Machine-learning estimates, not calculations

When the Mo(110)/Al-terminated Ti₂AlC(0001) interface is calculated with surrogate r2SCAN+rVV10 (remark: this method has passed no lab check, and failed one on pairs that react), the ideal work of separation (W_sep) is 4.5 J/m2.
We ran surrogate r2SCAN+rVV10 on Pmn21 Te2SO7(010) on Pnnm CaBr2(110) and found that its separation work is 0.3 J/m2.
We ran surrogate r2SCAN+rVV10 on the Ir(111)/Ni₂Si(100) interface (remark: this method has passed no lab check, and failed one on pairs that react) and found that its ideal work of separation (W_sep) is 4.2 J/m2.
When R-3m CaCN2(01-12) on Pna21 LiB3O5(100) is calculated with surrogate r2SCAN+rVV10, the separation work is 1.1 J/m2.
We ran surrogate r2SCAN+rVV10 on the Sb(0001)/Li₂O(111) interface (remark: this method failed a lab check: a work of adhesion's change between two substrates) and found that its ideal work of separation (W_sep) is 0.3 J/m2.
We ran surrogate r2SCAN+rVV10 on cubic TmAu(100) on SiO₂(110) (I-42d) (remark: this method failed a lab check: work of separation) and found that its separation work is 2.9 J/m2.
When cubic Cu₃Au(100) on cubic CsH(110) is calculated with surrogate r2SCAN+rVV10 (remark: this method failed a lab check: work of separation), the separation work is 1 J/m2.
When Fm-3m Co(110) on I-42d CuGaTe2(110) is calculated with surrogate r2SCAN+rVV10 (remark: this method failed a lab check: work of separation), the separation work is 2.2 J/m2.